Machine-learning estimates, not calculations

monoclinic hafnium oxide, Y–vacancy pair moving on the Hf sublattice, 5- charge state / ML-r2SCAN / migration barrier: 2.76 eV